Estimates, from a fitted model

Columns: ML-estimated band gap [electronvolts]; ML-estimated thermal conductivity k [W/mK]
LiBaPSe₄: 2.61, 1.09
MoO₂.₉₉S₀.₀₁: 2.97, 5.8
Ag2TeSe3: 1.21, 0.431
Lu₀.₃Er₀.₇CoO₃: 1.50, 3.38
InLaBa₂Se₅: 2.31, 0.66
Ag₃Li₂Sb₃S₇: 1.78, 0.59
In₀.₉Ga₀.₄As₀.₁P₀.₆: 0.78, 1.93
MgGeP₂ (magnesium germanium diphosphide): 2.08, 21.5